Approximate values from a learned model (not simulated directly).

RbKBiNbO6 (space group Pc)
functional: ML-DFT (r2SCAN)
band strength A of the most intense IR absorption: 2324 km/mol

Y2NiB4O10 (space group P21/c)
functional: ML-r²SCAN+U and HSE06
band strength A of the most intense IR absorption: 2593 km/mol

Cr2O2(CN2) (space group P-3m1)
functional: ML-DFT (r2SCAN)
band strength A of the most intense IR absorption: 4704 km/mol

Sr2Cu3O4I2 (space group Cmm2)
functional: ML-PBEsol+U
band strength A of the most intense IR absorption: 1570 km/mol

Cs5Rb19Te12 (space group P-62m)
functional: ML-DFT (r2SCAN)
band strength A of the most intense IR absorption: 598 km/mol

LiGeO2F (space group Pm)
functional: ML-DFT (r2SCAN)
band strength A of the most intense IR absorption: 633 km/mol

MnV2O4 (space group C2/m)
functional: ML-r²SCAN and PBEsol+U
band strength A of the most intense IR absorption: 1458 km/mol

NaLaSe2 (space group R-3m)
functional: ML-r²SCAN+rVV10 and r²SCAN
band strength A of the most intense IR absorption: 654 km/mol

MnTcF6 (space group R-3)
functional: ML-r²SCAN+U and HSE06
band strength A of the most intense IR absorption: 1400 km/mol

Ba7Ca2Mn5O20 (space group C2)
functional: ML-r²SCAN+U and HSE06
band strength A of the most intense IR absorption: 3219 km/mol

Ba3LuScMoO9 (space group P1)
functional: ML-DFT (r2SCAN)
band strength A of the most intense IR absorption: 2279 km/mol

NiGe(PO4)2 (space group C2/m)
functional: ML-DFT (r2SCAN)
band strength A of the most intense IR absorption: 2176 km/mol

Rb4K2CuSi2O8 (space group P42/mnm)
functional: ML-r²SCAN and HSE06
band strength A of the most intense IR absorption: 1890 km/mol

Ca2MgSb2 (space group Cmc21)
functional: ML-r²SCAN+rVV10 and r²SCAN
band strength A of the most intense IR absorption: 353 km/mol

Li4Cu3F10 (space group C2)
functional: ML-r²SCAN and HSE06
band strength A of the most intense IR absorption: 593 km/mol

Mg3HgSe4 (space group P-43m)
functional: ML-DFT (r2SCAN)
band strength A of the most intense IR absorption: 1032 km/mol

GaAlTiO5 (space group Cmc21)
functional: ML-r²SCAN+U and HSE06
band strength A of the most intense IR absorption: 1716 km/mol

PbBiNbO5 (space group P-1)
functional: ML-DFT (r2SCAN)
band strength A of the most intense IR absorption: 1821 km/mol

Ba2Lu2S5 (space group Ima2)
functional: ML-DFT (r2SCAN)
band strength A of the most intense IR absorption: 665 km/mol

CuTi2O2(PO4)2 (space group P21/c)
functional: ML-r²SCAN+U and HSE06
band strength A of the most intense IR absorption: 3804 km/mol

Ba6Hf4Ti2Sn3O21 (space group P-421m)
functional: ML-r²SCAN+U and HSE06
band strength A of the most intense IR absorption: 6624 km/mol

MgTi7O15 (space group Fm-3m)
functional: ML-DFT (r2SCAN)
band strength A of the most intense IR absorption: 13139 km/mol

MgCo2Al6O12 (space group I41/amd)
functional: ML-r²SCAN+U and HSE06
band strength A of the most intense IR absorption: 3723 km/mol

Rb2KCdH5 (space group I4/mcm)
functional: ML-DFT (r2SCAN)
band strength A of the most intense IR absorption: 3563 km/mol

Ag3AsO3 (space group Pmc21)
functional: ML-DFT (r2SCAN)
band strength A of the most intense IR absorption: 742 km/mol

CuMg2GaS4 (space group I-42m)
functional: ML-r²SCAN+rVV10 and r²SCAN
band strength A of the most intense IR absorption: 857 km/mol

pyrochlore Pt2In2O7
functional: ML-r²SCAN+U and HSE06
band strength A of the most intense IR absorption: 2920 km/mol

Li2CaCdSb2 (space group Pmc21)
functional: ML-r²SCAN+rVV10 and r²SCAN
band strength A of the most intense IR absorption: 341 km/mol

Ba5Lu15Bi2O21F19 (space group I222)
functional: ML-DFT (r2SCAN)
band strength A of the most intense IR absorption: 3557 km/mol

ZnMnO(AsO4) (space group C2/c)
functional: ML-r²SCAN+U and HSE06
band strength A of the most intense IR absorption: 1147 km/mol

CsKBa4Mg4P6 (space group C2/c)
functional: ML-DFT (r2SCAN)
band strength A of the most intense IR absorption: 1238 km/mol

wurtz-kesterite Li2ZnSnS4
functional: ML-r²SCAN and HSE06
band strength A of the most intense IR absorption: 379 km/mol